Neural-network predictions for possibly hypothetical materials:

1. BaCa2F8 (C2/m): ML-r²SCAN (remark: without LO-TO splitting) ω_max(Γ) 447 cm⁻¹
2. ZnHg2Te3 (I-43m): ML-r²SCAN+rVV10 (remark: without LO-TO splitting) ω_max(Γ) 170 cm⁻¹
3. Sc3In (P63/mmc): ML-r²SCAN (remark: without LO-TO splitting) ω_max(Γ) 228 cm⁻¹
4. scheelite-type dysprosium vanadate: ML-r²SCAN (remark: without LO-TO splitting) ω_max(Γ) 866 cm⁻¹
5. Sr2Mn9As2O19 (P2/m): ML-r²SCAN (remark: without LO-TO splitting) ω_max(Γ) 775 cm⁻¹
6. ZnNiF5 (C2/c): ML-r²SCAN+U (remark: without LO-TO splitting) ω_max(Γ) 643 cm⁻¹
7. BaAs2 (C2/c): ML-r²SCAN+rVV10 (remark: without LO-TO splitting) ω_max(Γ) 231 cm⁻¹
8. Li3MgNbO5 (P-1): ML-r²SCAN+U (remark: without LO-TO splitting) ω_max(Γ) 775 cm⁻¹
9. LaRu2Ga5 (Immm): ML-r²SCAN (remark: without LO-TO splitting) ω_max(Γ) 274 cm⁻¹
10. Lu2HgSiO6 (P21/c): ML-r²SCAN0 (remark: without LO-TO splitting) ω_max(Γ) 841 cm⁻¹
11. sodium manganese dioxide (P21/c): ML-r²SCAN+U (remark: without LO-TO splitting) ω_max(Γ) 634 cm⁻¹
12. Mg3ZrMn2MoO10 (P-1): ML-r²SCAN+U (remark: without LO-TO splitting) ω_max(Γ) 750 cm⁻¹
13. Ca4CuHfV2O12 (P-1): ML-r²SCAN+U (remark: without LO-TO splitting) ω_max(Γ) 855 cm⁻¹
14. CaPb2O5 (Cmcm): ML-r²SCAN (remark: without LO-TO splitting) ω_max(Γ) 624 cm⁻¹
15. Gd2CoMnO6 (P21): ML-r²SCAN+U (remark: without LO-TO splitting) ω_max(Γ) 641 cm⁻¹
16. Cu2Pa4O11 (P4/mmm): ML-r²SCAN+U (remark: without LO-TO splitting) ω_max(Γ) 764 cm⁻¹
17. KGaCr2O8 (P1): ML-r²SCAN (remark: without LO-TO splitting) ω_max(Γ) 1041 cm⁻¹
18. laurionite (lead hydroxychloride): ML-r²SCAN (remark: without LO-TO splitting) ω_max(Γ) 3775 cm⁻¹
19. Sc3Tl2InMo2WO18 (P-1): ML-r²SCAN (remark: without LO-TO splitting) ω_max(Γ) 891 cm⁻¹
20. Ca2TeF2 (P-3m1): ML-r²SCAN (remark: without LO-TO splitting) ω_max(Γ) 305 cm⁻¹
21. magnesium silicon nitride (Cm): ML-r²SCAN (remark: without LO-TO splitting) ω_max(Γ) 939 cm⁻¹
22. Sr2LaPaO6 (P21/c): ML-r²SCAN (remark: without LO-TO splitting) ω_max(Γ) 677 cm⁻¹
23. Na2In2TeSe3 (C2): ML-r²SCAN+rVV10 (remark: without LO-TO splitting) ω_max(Γ) 229 cm⁻¹
24. YbCoTa5 (I4/mcm): ML-r²SCAN (remark: without LO-TO splitting) ω_max(Γ) 247 cm⁻¹